Machine-learning estimates for materials that may not exist (not calculations).

BaNi(SeO4)2 [R-3, #148]; ML-r2SCAN+U; shear sound velocity 2.66 km s⁻¹
BaPtCa4 [Cmcm, #63]; ML-r2SCAN; ε″ (interband, 3 eV) 3.11